Task: estimate the ML-r²SCAN shifted to the HSE06 gap result for Ba1 Ga2 N4 Sn1 (I-42m, no. 121).
Answer: long-wavelength index of refraction 2.45

Task: estimate the ML-r²SCAN shifted to the HSE06 gap result for RbSr2RuO5 (Immm).
Answer: long-wavelength index of refraction 2.18

Task: estimate the ML-r²SCAN+rVV10 shifted to the HSE06 gap result for Al5 Br5 Po2 Te3 (P3m1, no. 156).
Answer: long-wavelength index of refraction 2.32

Task: estimate the ML-r²SCAN shifted to the HSE06 gap result for B1 Eu1 O3 (R-3c, no. 167).
Answer: long-wavelength index of refraction 1.85

Q: What does ML-r²SCAN shifted to the HSE06 gap give for Ca5 N5 Ta1 (Pbcm, no. 57)?
A: The long-wavelength index of refraction is 2.30.

Q: What does ML-r²SCAN+U+rVV10 shifted to the HSE06 gap give for K3RaCa2Be3Cl15 (C2/c)?
A: The long-wavelength index of refraction is 1.67.

Task: estimate the ML-r²SCAN shifted to the HSE06 gap result for NaNpSbO6 (Imma).
Answer: long-wavelength index of refraction 1.96

Q: What does ML-r²SCAN+U shifted to the HSE06 gap give for Cu3 Mn4 Ni1 O24 Sr12 (P-1, no. 2)?
A: The long-wavelength index of refraction is 2.12.

Task: estimate the ML-r²SCAN shifted to the HSE06 gap result for Co1 La1 O6 Te1 (P312, no. 149).
Answer: long-wavelength index of refraction 1.99

Q: What does ML-r²SCAN shifted to the HSE06 gap + spin-orbit coupling give for Ge2 S1 Se3 (I212121, no. 24)?
A: The long-wavelength index of refraction is 2.52.

Task: estimate the ML-r²SCAN shifted to the HSE06 gap result for Ba1 Co1 F6 Ga1 (C2, no. 5).
Answer: long-wavelength index of refraction 1.465

Task: estimate the ML-r²SCAN+rVV10 shifted to the HSE06 gap result for K1 Nd1 S4 Zn1 (P2/c, no. 13).
Answer: long-wavelength index of refraction 2.31

Q: What does ML-r²SCAN+rVV10 shifted to the HSE06 gap give for Ba2 Cd1 P1 Sb1 (Cmc21, no. 36)?
A: The long-wavelength index of refraction is 3.07.

Q: What does ML-r²SCAN+rVV10 shifted to the HSE06 gap give for S2 Se1 Tl2 Zr1 (P21/m, no. 11)?
A: The long-wavelength index of refraction is 3.05.

Q: What does ML-r²SCAN+rVV10 shifted to the HSE06 gap give for Cd2 Cl5 Cs3 F2 (I4/mmm, no. 139)?
A: The long-wavelength index of refraction is 1.69.

Task: estimate the ML-r²SCAN+U shifted to the HSE06 gap result for Cs3 F7 W1 (P4/mbm, no. 127).
Answer: long-wavelength index of refraction 1.553

Task: estimate the ML-r²SCAN+U+rVV10 shifted to the HSE06 gap result for Cu2WOF5 (I4mm).
Answer: long-wavelength index of refraction 1.93

Task: estimate the ML-r²SCAN shifted to the HSE06 gap result for LaScS3 (P21/m).
Answer: long-wavelength index of refraction 2.61

Task: estimate the ML-r²SCAN shifted to the HSE06 gap result for Cu3 Pu2 Rb1 Se5 (Cmcm, no. 63).
Answer: long-wavelength index of refraction 2.90

Task: estimate the ML-r²SCAN+rVV10 shifted to the HSE06 gap result for BeBr2 (I41/acd).
Answer: long-wavelength index of refraction 1.79

Task: estimate the ML-r²SCAN shifted to the HSE06 gap result for Cs1 K2 P1 (Pmmn, no. 59).
Answer: long-wavelength index of refraction 2.43

Q: What does ML-r²SCAN+U shifted to the HSE06 gap give for Fe1 Ga1 O4 Zn1 (Imma, no. 74)?
A: The long-wavelength index of refraction is 2.02.

Task: estimate the ML-r²SCAN shifted to the HSE06 gap result for Mg2 O4 Pb1 (P63, no. 173).
Answer: long-wavelength index of refraction 1.99

Task: estimate the ML-r²SCAN+rVV10 shifted to the HSE06 gap result for C10H12AtN3S (P42nm, no. 102).
Answer: long-wavelength index of refraction 1.89